Estimates for ideal, clean interfaces

estimated r2SCAN+rVV10 run on film of LiGa(111) (Fd-3m) on cadmium sulfide (0001)A (P6_3mc) (remark: this method failed a lab check: work of separation) finished: work of separation W_sep = 1.5 J m-2
estimated r2SCAN+rVV10 run on P63/mmc Ti(0001) on Pm-3n Nb3Sn(111) finished: work of separation W_sep = 4.21 J m-2
estimated r2SCAN+rVV10 run on film of carbon(0001) (P6_3/mmc) on LaZn(110) (Pm-3m) finished: work of separation W_sep = 0.94 J m-2
estimated r2SCAN+rVV10 run on film of Cu3Al(100) (Pmmn) on nickel subsulfide (01-12) (R32) finished: work of separation W_sep = 2.43 J m-2
estimated r2SCAN+rVV10 run on film of tantalum ditelluride (20-1) (C2/m) on iridium(111) (Fm-3m) finished: work of separation W_sep = 1.54 J m-2
estimated r2SCAN+rVV10 run on film of V3Sb(100) (Pm-3n) on rhenium(10-11) (P6_3/mmc) finished: work of separation W_sep = 5.18 J m-2
estimated r2SCAN+rVV10 run on film of thorium oxyselenide (001) (P4/nmm) on barium orthovanadate (0001) (R-3m) finished: work of separation W_sep = 0.26 J m-2
estimated r2SCAN+rVV10 run on Sb(0001) on TiSi2(010) (C49 structure) (remark: this method has passed no lab check, and failed one on pairs that react) finished: work of separation W_sep = 0.96 J m-2
estimated r2SCAN+rVV10 run on Fm-3m Ir2P(111) on I41/amd Mo2N(101) finished: work of separation W_sep = 4.97 J m-2
estimated r2SCAN+rVV10 run on film of Co2MnSn(100) (Fm-3m) on Cu2SnTe3(010) (Imm2) finished: work of separation W_sep = 2.3 J m-2
estimated r2SCAN+rVV10 run on film of Ba3SnO(100) (Pm-3m) on Nb3Te(111) (Pm-3n) finished: work of separation W_sep = 1.81 J m-2
estimated r2SCAN+rVV10 run on film of CZTS(100) (I-4) on barium iodide (100) (Pnma) finished: work of separation W_sep = 0.81 J m-2
estimated r2SCAN+rVV10 run on P4/mcc TaTe4(100) on P4/mbm Mo3B2(100) finished: work of separation W_sep = 2.41 J m-2
estimated r2SCAN+rVV10 run on P4/mcc TaTe4(100) on P42/mnm MoO2(100) finished: work of separation W_sep = 0.35 J m-2
estimated r2SCAN+rVV10 run on film of Ti5Si4(101) (P4_12_12) on TaMoN(001) (P4/nmm) finished: work of separation W_sep = 2.3 J m-2
estimated r2SCAN+rVV10 run on film of Ni3Sn4(100) (C2/m) on nickel germanide (101) (Pnma) finished: work of separation W_sep = 2.97 J m-2